Estimated by a model fitted to DFT

Q: What does ML-predicted HSE06 give for a fluorine atom occupying an oxygen site beside boron in place of one hafnium atom in monoclinic HfO2 (remark: shallow levels aren't counted)?
A: The ε(+2/+1) referenced to the valence band edge is 0.44 eV.